The (-121) surface of Ag23CeCdO4(AsO4)7 [P1] was studied in ML-r²SCAN, where its surface energy per unit area equals 0.5 J/m2.

Within ML-r²SCAN, the (001) surface of PdHg [P4/n] is found to have a surface energy per unit area of 0.9 J/m2.

the rhombohedral SnSi(01-18) surface [R-3m, rhombohedral] was studied in ML-r²SCAN, where its surface energy per unit area equals 0.9 J/m2.

Within ML-r²SCAN, the cubic Au4InBi(111) surface [F-43m, cubic] is found to have a surface energy per unit area of 0.6 J/m2.

The (100) surface of MgScGaS4 [Pnma] was studied in ML-r²SCAN+rVV10, where its surface energy per unit area equals 0.7 J/m2.

The (100) surface of Ag5Co [Cmmm] was studied in ML-r²SCAN, where its surface energy per unit area equals 1.1 J/m2.

the monoclinic Ba2CrS4(10-1) surface [P21/m, monoclinic] was studied in ML-r²SCAN+rVV10, where its surface energy per unit area equals 0.4 J/m2.

Within ML-r²SCAN, the monoclinic SbPSeS2(102) surface [P21/c, monoclinic] is found to have a surface energy per unit area of 0.1 J/m2.

Within ML-r²SCAN, the triclinic Ti15Bi2Sb2C4(1-10) surface [P1, triclinic] is found to have a surface energy per unit area of 1.6 J/m2.

The (010) surface of Rb2TiO3 [C2/c] was studied in ML-r²SCAN, where its surface energy per unit area equals 0.3 J/m2.

the orthorhombic Sc2Rh3Si(100) surface [Pbcm, orthorhombic] was studied in ML-GGA-PBEsol, where its surface energy per unit area equals 2.0 J/m2.

the monoclinic C8H8BF2LiN2O4(001) surface [P21/m, monoclinic] was studied in ML-r²SCAN+rVV10, where its surface energy per unit area equals 0.2 J/m2.